compound; space group; system; method; heat of solution ΔH_sol from the pure element [eV]
Ag; No. 194; germanium dissolved at low concentration; ML-DFT (r2SCAN); 0.40